Values estimated by a neural network:

When Sr3Be6Nb10Si8As (space group P-4m2) is calculated with ML-r2SCAN meta-GGA, the ε″ (interband, 1.5 eV) is 19.1. When C3 Cu4 O1 Y8 (space group R-3m, No. 166) is calculated with ML-r2SCAN meta-GGA, the ε″ (interband, 1.5 eV) is 11.8. We ran ML-r2SCAN meta-GGA on In1 La1 Tl1 (space group P63/mmc, No. 194) and found that its ε″ (interband, 1.5 eV) is 29.5. When P1 Te5 Y6 (space group Pc, No. 7) is calculated with ML-r2SCAN+rVV10, the ε″ (interband, 1.5 eV) is 8.1. We ran ML-r2SCAN+rVV10 on Cu2 In1 Se4 Sn1 (space group I-42m, No. 121) and found that its ε″ (interband, 1.5 eV) is 4.30. When SrY2Mg9 (space group R-3m) is calculated with ML-r2SCAN meta-GGA, the ε″ (interband, 1.5 eV) is 14.5. We ran ML-r2SCAN meta-GGA on Zn2Pt2SF4 (space group C2/m) and found that its ε″ (interband, 1.5 eV) is 3.31. When LaCa2Ag2 (space group P21/m) is calculated with ML-r2SCAN meta-GGA, the ε″ (interband, 1.5 eV) is 18.4. We ran ML-r2SCAN meta-GGA on Au1 Cu4 Ni2 (space group C2/m, No. 12) and found that its ε″ (interband, 1.5 eV) is 24.5. We ran ML-r2SCAN meta-GGA on Ba1 Pt1 Se2 (space group Cmcm, No. 63) and found that its ε″ (interband, 1.5 eV) is 2.91. When Ba2RhSnO6 (space group Fm-3m) is calculated with ML-r2SCAN meta-GGA, the ε″ (interband, 1.5 eV) is 0.82. We ran ML-r2SCAN meta-GGA on ScMg2BiMo (space group P4/mmm) and found that its ε″ (interband, 1.5 eV) is 18.6. We ran ML-r2SCAN meta-GGA on ScAgMg4 (space group Immm) and found that its ε″ (interband, 1.5 eV) is 22.8. When Pt2 Ta3 V3 (space group R3m, No. 160) is calculated with ML-r2SCAN meta-GGA, the ε″ (interband, 1.5 eV) is 43.7. When Sb5GeTe4 (space group I4/m) is calculated with ML-r2SCAN+rVV10, the ε″ (interband, 1.5 eV) is 49.2. When Au8Sb3 (space group R-3c) is calculated with ML-r2SCAN meta-GGA, the ε″ (interband, 1.5 eV) is 37.0. We ran ML-r2SCAN meta-GGA on Ca1 Hf2 N12 Sc9 (space group Cmmm, No. 65) and found that its ε″ (interband, 1.5 eV) is 0.367. We ran ML-r2SCAN meta-GGA on TiFeIrGe (space group F-43m) and found that its ε″ (interband, 1.5 eV) is 18.9. We ran ML-r2SCAN meta-GGA on Al1 Ca2 Cu3 Si4 (space group P-4m2, No. 115) and found that its ε″ (interband, 1.5 eV) is 11.1. We ran ML-r2SCAN meta-GGA on Hf1 Mn1 N1 (space group P-62m, No. 189) and found that its ε″ (interband, 1.5 eV) is 18.7. We ran ML-r2SCAN meta-GGA on Ta2 W3 Zr1 (space group P4/mmm, No. 123) and found that its ε″ (interband, 1.5 eV) is 19.2. When Cr2 Rh2 Sb7 Tm5 (space group C2/m, No. 12) is calculated with ML-r2SCAN meta-GGA, the ε″ (interband, 1.5 eV) is 18.7. When Ta4FeSiN2 (space group P-6m2) is calculated with ML-r2SCAN meta-GGA, the ε″ (interband, 1.5 eV) is 33.6. When Au2 Ca9 In4 Rh4 (space group P3m1, No. 156) is calculated with ML-r2SCAN meta-GGA, the ε″ (interband, 1.5 eV) is 16.5.